Estimates, from a fitted model

For each compound: ML-estimated average atomic volume [Å³]; ML-estimated thermal conductivity [W m⁻¹ K⁻¹]; ML-estimated highest zone-centre phonon frequency [meV]; ML-estimated formation enthalpy [eV atom⁻¹]; ML-estimated melting point [K]
Ca3Fe2O5Br2: 15.5, 4.9, 80.7, -2.5, 1515
EuRb₄Br₆: 40, 0.76, 17.3, -2.1, 948
CrC₂Se₂O₈Cl₂: 15.8, 2.1, 182, -1.2, 701
ScC₆ClN₄O (Pnma): 19.0, 4.1, 302, -0.23, 674
Cd₃CrS₂O₄: 16.5, 2.0, 89.0, -1.4, 1323
H₅C₅BrYCl (P1̄): 13.7, 2.0, 417, -0.43, 646
Ca₀.₇Mg₀.₃O: 12.5, 12, 59.9, -3.2, 2553
Cd₀.₈Zn₀.₂Bi₄Pb₂Se₉: 28, 0.55, 22.4, -0.40, 1013